Surrogate-model predictions

formula, functional, remark, result
niobium digermanide (0001) (P6_222)/lead sulfide (111) (Fm-3m) interface, ML-r2SCAN+rVV10, this method failed a lab check: work of separation, work of interfacial separation 1.04 J m⁻²
P21/c Pd7Se2(001) on Pm-3m YMg(110), ML-r2SCAN+rVV10, -, work of interfacial separation 3.65 J m⁻²
ditantalum silicide (211) (I4/mcm)/sodium iodide (110) (Fm-3m) interface, ML-r2SCAN+rVV10, this method failed a lab check: work of separation, work of interfacial separation 0.66 J m⁻²
niobium-germanium(100) (Pm-3n)/potassium bromide (100) (Fm-3m) interface, ML-r2SCAN+rVV10, this method failed a lab check: work of separation, work of interfacial separation 0.57 J m⁻²
NdMg2(111) (Fd-3m)/strontium(0001) (P6_3/mmc) interface, ML-r2SCAN+rVV10, -, work of interfacial separation 1.16 J m⁻²
copper indium sulfide (110) (I-42d)/scandium fluoride (110) (Pm-3m) interface, ML-r2SCAN+rVV10, -, work of interfacial separation 0.94 J m⁻²
tin(100) (I4_1/amd)/cadmium germanium arsenide (101) (I-42d) interface, ML-r2SCAN+rVV10, this method failed a lab check: work of separation, work of interfacial separation 0.5 J m⁻²
tungsten disilicide (110) (I4/mmm)/MgPd(100) (Pm-3m) interface, ML-r2SCAN+rVV10, -, work of interfacial separation 3.31 J m⁻²
Pm-3m Sr3SnO(100) on Pm-3n Mo3Si(100), ML-r2SCAN+rVV10, -, work of interfacial separation 2.54 J m⁻²
Fm-3m MgO(100) on P4/nmm NaMgAs(001), ML-r2SCAN+rVV10, -, work of interfacial separation 0.43 J m⁻²
BST50(110) (I4mm) [perovskite (100)]/neodymium metaborate (10-1) (C2/c) interface, ML-r2SCAN+rVV10, -, work of interfacial separation 1.28 J m⁻²
Fm-3m NbC(100) on P4/mcc NbTe4(100), ML-r2SCAN+rVV10, -, work of interfacial separation 0.68 J m⁻²
manganese bismuth (10-10) (P6_3/mmc)/magnesium(10-11) (P6_3/mmc) interface, ML-r2SCAN+rVV10, -, work of interfacial separation 1.23 J m⁻²
silicon carbide (110) (F-43m)/scandium(III) sulfide (001) (Fddd) interface, ML-r2SCAN+rVV10, -, work of interfacial separation 1.12 J m⁻²
iridium oxide (101) (P4_2/mnm)/magnesium fluoride (100) (P4_2/mnm) interface, ML-r2SCAN+rVV10, this method failed a lab check: work of separation, work of interfacial separation 1.24 J m⁻²
interface between scandium(0001) and polar orthorhombic hafnia-structured zirconia(110), ML-r2SCAN+rVV10, this method failed a lab check: a work of adhesion's change between two substrates, work of separation (WoS) 2.38 J m⁻²